Estimates from a network trained on simulations for materials that may not exist (not first-principles results)

We ran ML-r2SCAN+rVV10 on a GaIn₇Sn₄Te₄(110) slab (space group I4̄2d, #122) (from the bulk band edges) and found that its ionisation energy is 4.70 eV. We ran ML-r2SCAN+U on the (101) surface of Sr3Fe2S6 (space group I4/mmm) (from the bulk band edges) and found that its ionisation energy is 5.02 eV. When a Be₂P₄SiSn(230) slab (space group Pmn2₁, #31) (from the bulk band edges) is calculated with ML-r2SCAN+rVV10, the ionisation energy is 5.41 eV. We ran ML-hybrid DFT (HSE06) on the (011) surface of Rb2VO(P2O7) (space group P212121) (from the bulk band edges) and found that its ionisation energy is 6.54 eV. We ran ML-DFT (r2SCAN) on an AsCaS₃(201̄) slab (space group C2/m, #12) (from the bulk band edges) and found that its ionisation energy is 6.17 eV. We ran ML-hybrid DFT (HSE06) on a F₆HgPd(101̄1) slab (space group R3̄, #148) (from the bulk band edges) and found that its ionisation energy is 10.05 eV. We ran ML-r2SCAN+rVV10 on a CdSSeZn(010) slab (space group Cc, #9) (from the bulk band edges) and found that its ionisation energy is 6.06 eV. When a BaCsI₃(101) slab (space group C2/c, #15) (from the bulk band edges) is calculated with ML-r2SCAN+U+rVV10, the ionisation energy is 6.21 eV. When the (11-3) surface of LaYCoAlO6 (space group Pc) (from the bulk band edges) is calculated with ML-DFT (r2SCAN), the ionisation energy is 6.12 eV. We ran ML-hybrid DFT (HSE06) on a Ba₂O₆SbY(221̄) slab (space group C2/m, #12) (from the bulk band edges) and found that its ionisation energy is 6.89 eV. When a CsKS₁₂Sb₆(1̄11) slab (space group P1̄, #2) (from the bulk band edges) is calculated with ML-DFT (r2SCAN), the ionisation energy is 5.11 eV. We ran ML-hybrid DFT (HSE06) on an AsF₆O₂P(100) slab (space group P1̄, #2) (from the bulk band edges) and found that its ionisation energy is 10.55 eV. When an AgGaO₇P₂(100) slab (space group P2₁/c, #14) (from the bulk band edges) is calculated with ML-DFT (r2SCAN), the ionisation energy is 7.44 eV. We ran ML-hybrid DFT (HSE06) on a Cu₃S₃Sb(100) slab (space group P2₁/c, #14) (from the bulk band edges) and found that its ionisation energy is 5.46 eV. When an As₂N₄Sn(130) slab (space group Cmm2, #35) (from the bulk band edges) is calculated with ML-DFT (r2SCAN), the ionisation energy is 5.64 eV. When the (311) surface of MoTeSe (space group Fm-3m) (from the bulk band edges) is calculated with ML-DFT (r2SCAN), the ionisation energy is 5.06 eV. We ran ML-hybrid DFT (HSE06) on a BaCuS₃Sc(001) slab (space group Pnma, #62) (from the bulk band edges) and found that its ionisation energy is 3.00 eV. We ran ML-hybrid DFT (HSE06) on a NbO₆VW(110) slab (space group P4₂nm, #102) (from the bulk band edges) and found that its ionisation energy is 5.44 eV. We ran ML-DFT (r2SCAN) on a MoSe₃(100) slab (space group P4̄2₁m, #113) (from the bulk band edges) and found that its ionisation energy is 5.37 eV. We ran ML-r2SCAN+rVV10 on a NaP₁₅(11̄0) slab (space group P1̄, #2) (from the bulk band edges) and found that its ionisation energy is 5.10 eV. We ran ML-hybrid DFT (HSE06) on the (100) surface of CuInGeTe4 (space group I-4) (from the bulk band edges) and found that its ionisation energy is 5.23 eV. We ran ML-r2SCAN+rVV10 on an In₂Se₅(001) slab (space group I4/m, #87) (from the bulk band edges) and found that its ionisation energy is 5.92 eV. When a Mg₂O₅Sc₂(001) slab (space group P1̄, #2) (from the bulk band edges) is calculated with ML-DFT (r2SCAN), the ionisation energy is 6.13 eV. When a Bi₂Se₅Si(100) slab (space group P2₁/c, #14) (from the bulk band edges) is calculated with ML-r2SCAN+rVV10, the ionisation energy is 5.63 eV.